Surrogate-model predictions

- HfZrO4 (space group Pc, No. 7), Ge-Mn pair (Ge(Zr)–Mn(Zr)), alloy in an ordered configuration: ML-estimated HSE06 (remark: shallow levels aren't counted) (+/2+) level relative to the valence band maximum 0.66 eV
- HfO2 (space group Pca2_1, No. 29), Si-N pair (Si(Hf)–N(i)): estimated HSE06 (remark: shallow levels aren't counted) (3+/4+) level relative to the valence band maximum 0.74 eV
- 4H-SiC, Bi-S pair (Bi(Si)–S(Si)): estimated HSE06 (remark: shallow levels aren't counted) (−/0) level relative to the valence band maximum 2.6 eV
- diamond cubic Si, O-Ni pair (O(Si)–Ni(i)): estimated HSE06 (remark: shallow levels aren't counted) (+/2+) level relative to the valence band maximum 0.08 eV
- α-quartz SiO2 (space group P3_221, No. 154), Mg-O pair (Mg(Si)–O(i)): ML-HSE06 (remark: shallow levels aren't counted) (−/0) level relative to the valence band maximum 2.66 eV
- wurtzite GaN (space group P6_3mc, No. 186), As-Cl pair (As(N)–Cl(i)): ML-estimated HSE06 (remark: shallow levels aren't counted) (−/0) level relative to the valence band maximum 2.57 eV
- alpha-Al2O3 (space group R-3c), Si on Al's site next to W on Al's site: ML-HSE06 (remark: shallow levels aren't counted) (0/+) level relative to the valence band maximum 5.99 eV